Surrogate-model predictions

Ti(0001) [P6<sub>3</sub>/mmc] on a Ba<sub>4</sub>Ta<sub>2</sub>O<sub>9</sub>(0001) [P6<sub>3</sub>/m] substrate by ML-predicted r²SCAN+rVV10 (remark: this method failed a lab check: work of separation) -> work of separation 0.51 J/m²